| crystal | theory | remark | per-atom formation energy [eV per atom] |
|---|---|---|---|
| amorphous Si0.47Al0.41B0.12O1.73 | ML-r²SCAN+rVV10 | a learned potential made the glass | -3.0 |